1. Ni5Ga3 on Ge(110): ML-r2SCAN with HSE06 band edges (remark: this method failed a lab check) φBn 0.5 eV
2. Si(001) with a LaZn5 overlayer: ML-r2SCAN with HSE06 band edges (remark: this method failed a lab check) φBn 0.3 eV